Crystal  Symmetry  Case  Method  Remark  Change in total magnetization [Bohr magnetons]
Ti$_8$CO$_7$  Fm$\bar{3}$m, #225  V$_{\mathrm{C}}$[0], C-rich  ML-r²SCAN  -  0.0
Bi$_2$MgO$_5$  P2$_1$/c, #14  V$_{\mathrm{Bi}}$[0], Bi-rich  ML-r²SCAN  -  1.0
Dy2Hg3Sn3  Pmmm  neutral Dy vacancy, Dy-rich  ML-r²SCAN  4f moments left out  0.0
Mg$_2$Ge (dimagnesium germanide)  Fm$\bar{3}$m, #225  V$_{\mathrm{Mg}}$[0], Mg-rich  ML-r²SCAN  -  0.0
Pd2MgSn  Fm-3m  neutral Pd vacancy, Pd-rich  ML-r²SCAN  -  0.0
ordered W$_{0.5}$Mo$_{0.5}$Se$_2$  Amm2, #38  V$_{\mathrm{Se}}$[0], Se-rich  ML-r²SCAN+rVV10  -  0.0
Sb2HgSe2  Pm  neutral Se vacancy, Se-rich  ML-r²SCAN+rVV10  -  0.0
Ir2TiGe  Fm-3m  neutral Ir vacancy, Ir-rich  ML-r²SCAN  -  -1.5
CaRu$_4$Si$_6$  I$\bar{4}$2m, #121  V$_{\mathrm{Si}}$[0], Si-rich  ML-r²SCAN  -  0.0
LaZr$_6$Si$_2$Ag$_3$Pd$_2$  I$\bar{4}$m2, #119  V$_{\mathrm{Pd}}$[0], Pd-rich  ML-r²SCAN  -  0.0
Zr$_4$PdAg$_3$  P4/mmm, #123  V$_{\mathrm{Zr}}$[0], Zr-rich  ML-r²SCAN  -  0.0
Ac$_2$Cu$_2$O$_5$  C2/c, #15  V$_{\mathrm{O}}$[0], O-rich  ML-r²SCAN  -  0.0
SrB4O7  Pnma  neutral O vacancy, O-rich  ML-r²SCAN  -  0.0
PbGeClF3  P213  neutral Pb vacancy, Pb-rich  ML-r²SCAN  -  0.1
Cu$_3$P (tricopper phosphide)  Pmmn, #59  V$_{\mathrm{Cu}}$[0], Cu-rich  ML-r²SCAN  -  0.0
ScTi$_2$Cr$_6$GaCuGe$_7$  P$\bar{6}$m2, #187  V$_{\mathrm{Ge}}$[0], Ge-rich  ML-r²SCAN  -  1.2